K₄IrO₄ (potassium iridium oxide) in C2/m, monoclinic was studied in ML-r2SCAN, where its reflectance R (hν < Eg) equals 0.089.